Estimates for ideal, clean interfaces

rhombohedral KErTe2 (11-20) deposited on GaSe (0001) [P-6m2] | ML-r2SCAN+rVV10 | work of separation: 0.25 J/m²
hexagonal Re (0001) deposited on orthorhombic ScSi (001) | ML-r2SCAN+rVV10 | work of separation: 3.58 J/m²
Ir(111) on MoSi2(101) (molybdenum disilicide structure) | ML-r2SCAN+rVV10 (remark: this method has passed no lab check, and failed one on pairs that react) | work of separation: 4.46 J/m²
hexagonal Zr (10-11) deposited on tetragonal La2Pd2O5 (100) | ML-r2SCAN+rVV10 (remark: this method failed a lab check: work of separation) | work of separation: 3.45 J/m²
orthorhombic SrY2O4 (001) deposited on tetragonal CsN3 (101) | ML-r2SCAN+rVV10 | work of separation: 0.77 J/m²
Ni(111) on Pd2Si(11−21) (Fe2P structure) | ML-r2SCAN+rVV10 (remark: this method has passed no lab check, and failed one on pairs that react) | work of separation: 3.61 J/m²
monoclinic NdS2 (010) deposited on tetragonal BiOF (001) | ML-r2SCAN+rVV10 | work of separation: 0.66 J/m²
hexagonal NbN (10-10) deposited on cubic CaS (100) | ML-r2SCAN+rVV10 (remark: this method failed a lab check: work of separation) | work of separation: 0.48 J/m²
Pm-3m ZrRu(100) on Fm-3m HgF2(110) | ML-r2SCAN+rVV10 (remark: this method failed a lab check: work of separation) | work of separation: 5.68 J/m²
P4/mmm CuAu(001) on Immm Na2PtO2(011) | ML-r2SCAN+rVV10 (remark: this method failed a lab check: work of separation) | work of separation: 0.75 J/m²
cubic NdCd (100) deposited on tetragonal YSi2 (103) | ML-r2SCAN+rVV10 | work of separation: 2.26 J/m²
cubic V3Ge (110) deposited on cubic HoRh (110) | ML-r2SCAN+rVV10 | work of separation: 3.95 J/m²
cubic TmMg (100) deposited on rhombohedral SrCN2 (11-20) | ML-r2SCAN+rVV10 (remark: this method failed a lab check: work of separation) | work of separation: 1.18 J/m²
cubic ZrRu (100) deposited on cubic Au (111) | ML-r2SCAN+rVV10 | work of separation: 3.71 J/m²
P-62m Pt2Ge(11-21) on C2/m AlNbO4(20-1) | ML-r2SCAN+rVV10 (remark: this method failed a lab check: work of separation) | work of separation: 0.66 J/m²
tetragonal Ta2B (001) deposited on orthorhombic YGe3 (010) | ML-r2SCAN+rVV10 | work of separation: 4.34 J/m²
hexagonal Mg (0001) deposited on cubic Si (110) | ML-r2SCAN+rVV10 (remark: this method failed a lab check: work of separation) | work of separation: 1.94 J/m²
cubic Al (111) deposited on orthorhombic CaB2O4 (001) | ML-r2SCAN+rVV10 (remark: this method failed a lab check: work of separation) | work of separation: 0.56 J/m²
Fm-3m Au(111) on P4/nmm HfSiS(001) | ML-r2SCAN+rVV10 | work of separation: 0.77 J/m²
tetragonal GeO2 (110) deposited on tetragonal CuInS2 (101) | ML-r2SCAN+rVV10 | work of separation: 1.08 J/m²
tetragonal Nb3B2 (110) deposited on tetragonal Bi2O2Te (103) | ML-r2SCAN+rVV10 (remark: this method failed a lab check: work of separation) | work of separation: 3.12 J/m²
tetragonal V5Si3 (100) deposited on tetragonal BiOI (001) | ML-r2SCAN+rVV10 (remark: this method failed a lab check: work of separation) | work of separation: 1.08 J/m²
hexagonal TiB2 (0001) deposited on cubic Rh2P (111) | ML-r2SCAN+rVV10 | work of separation: 4.74 J/m²
cubic AlP (100) deposited on cubic YN (100) | ML-r2SCAN+rVV10 | work of separation: 1.54 J/m²
orthorhombic V6Si5 (110) deposited on hexagonal Sr (10-10) | ML-r2SCAN+rVV10 | work of separation: 2.15 J/m²
cubic ScB12 (111) deposited on trigonal CaI2 (0001) | ML-r2SCAN+rVV10 (remark: this method failed a lab check: work of separation) | work of separation: 0.3 J/m²
Al3Sc (111)/Nb-ended Nb2AlC (0001) (211 MAX structure) interface | ML-r2SCAN+rVV10 (remark: this method has passed no lab check, and failed one on pairs that react) | work of separation: 3.93 J/m²
cubic Cr (100) deposited on monoclinic MoO2 (100) | ML-r2SCAN+rVV10 | work of separation: 2.46 J/m²
I4/mmm SnF4(001) on F-43m CuBr(110) | ML-r2SCAN+rVV10 | work of separation: 0.18 J/m²
Cmcm CaTi2O4(001) on P63/mmc Be(10-11) | ML-r2SCAN+rVV10 | work of separation: 1.8 J/m²
tetragonal TiAl (101) deposited on cubic HoS (100) | ML-r2SCAN+rVV10 | work of separation: 1.68 J/m²
orthorhombic Cu2SnTe3 (010) deposited on orthorhombic ZrO2 (110) | ML-r2SCAN+rVV10 (remark: this method failed a lab check: work of separation) | work of separation: 0.5 J/m²